Machine-learning estimates, not calculations

Task: estimate the estimated r2SCAN result for the C interstitial [+2] in rock-salt MgO.
Answer: migration barrier 1.76 eV

Q: What does ML-estimated HSE06 give for Ti(i)(+4) in rhombohedral YOF?
A: The long-range migration barrier is 2.16 eV.